formula, space group, functional, remark, result
ZrGe on β-Ga2O3(001), -, ML-r2SCAN with HSE06 band edges, this method failed a lab check, electron injection barrier -0.01 eV
SiO2(100) [P41212] with a LaSF(001) overlayer, -, ML-r2SCAN+rVV10, this method failed a lab check, work of interfacial separation 1.70 J m-2
Fe51B36Cr13 metallic glass, -, ML-DFT (r2SCAN), a learned potential made the glass; the modulus is about 15% above a fully relaxed glass's, tensile modulus 212 GPa
Ca6N2Se3, "R-3c, no. 167", ML-DFT (r2SCAN), -, shear modulus 37.6 GPa